Estimates, from a fitted model

Columns: ML-estimated Debye temperature [kelvins]; ML-estimated thermal conductivity [W/(m K)]; ML-estimated T_m [K]; ML-estimated Young's modulus [GPa]
Lu0.096Tm0.864Te (lutetium thulium telluride) = 183 8.1 2006 67
V2CoTe5 (vanadium cobalt telluride) = 184 1.66 1100 56
Co2O3 (Ia-3) = 620 16.6 1805 285
CeAgIn3 = 194 18.3 1175 74
LuV6In6 intermetallic = 338 3.71 1493 160
BaLaAgSe3 (barium lanthanum silver selenide) = 205 0.93 1507 61
ScRu4Sn6 intermetallic (#121) = 309 2.81 1582 164
Bi1.7Sb0.3Be = 160 10.9 699 48.4